Provenance: each value below was estimated by a machine-learned model emulating the named method, and none was calculated or measured. Some random noise has been added.

For the relaxed separation work (lower of the values for leaving the impurity on the film or on the substrate) of an interface holding carbon impurities at 1.0e15 cm⁻² between In(101) and La-terminated La₂SiO₅(010) (remark: this method failed a lab check: a work of adhesion's change between two substrates), ML-estimated r²SCAN+rVV10 yields 0.4 J m-2.
For the association energy for neutral defects (energy cost of separating the pair) for the Zn-Zn pair (Zn(i)–Zn(i)) in zincblende Si0.5Ge0.5 (F-43m, no. 216, ordered alloy), the ML-estimated HSE06 value is 0.8 eV.
Using ML-estimated HSE06, we find that the binding energy (positive if they attract) (between neutral defects) for Ge<sub>La</sub>-F<sub>O</sub> in hexagonal lanthanum(III) oxide is 1.3 eV.
The ML-estimated HSE06 prediction for the interstitial trapping energy (energy before capture minus energy after, neutral charge states throughout) of the defect in Ge made by adding the O_i defect to the vacancy-dopant cluster Sb4V is 0.5 eV.
The ML-estimated HSE06 number for the binding energy (positive if they attract) (between neutral defects) of a pair made of rhenium replacing strontium and interstitial copper (Re_Sr–Cu_i) in tetragonal TiSrO3 is 2.5 eV.
The ML-estimated r2SCAN energy of segregation (dopant at the optimal interface site minus dopant in the semiconductor) for an interstitial cobalt atom in the interfacial region of Be/Ge(110) (remark: an idealized interface) is -3.1 eV.
Using ML-estimated HSE06, we find that the binding energy (energy cost of separating the pair) for neutral pair from neutral constituents for interstitial Cu next to interstitial Hf in 3C-SiC (F-43m) is about 1.55 eV.
For a Ga monovacancy paired with the Nb interstitial in zinc-blende gallium arsenide (F-43m), the ML-estimated HSE06 complex binding energy for neutral defects (energy released on pairing) is 3.98 eV.
Method: ML-estimated HSE06; property: binding energy (positive = bound) for neutral defects; structure: B on Si's site next to Ga on Ge's site in zinc-blende SiGe (F-43m, an ordered alloy); value: 0.2 eV.
The pairing energy for neutral defects (positive means attraction) obtained with ML-estimated HSE06 for interstitial silver paired with interstitial nitrogen (Ag_i–N_i) in diamond-cubic germanium (Fd-3m) is 1.23 eV.
ML-estimated HSE06 binding energy (positive if they attract) (between neutral defects) for the complex formed by Al at an interstitial site and H at an interstitial site in diamond-cubic Ge: about 1.9 eV.
System: Ni(111) on corundum-structured Ga₂O₃(0001) with 1.2e15 atoms/cm² of oxygen where the two meet (remark: this method failed a lab check: a work of adhesion's change between two substrates); functional: ML-estimated r²SCAN+rVV10; relaxed work of separation (cost per unit area of detaching the film, with the impurity on the more favourable face): 1.0 J m-2.
In ML-estimated HSE06, the binding energy (positive if they attract) (between neutral defects) associated with the Cl(Ge)-S(i) complex in diamond-cubic germanium (Fd-3m) is 2.4 eV.
